ML-r2SCAN predicts that BaAg(SeO4)2 (P-1) has an electron density of states mass of 10.5 m_e.

ML-r2SCAN gives CsRbLiInF6 (C2221) an electron density of states mass of 0.61 m_e.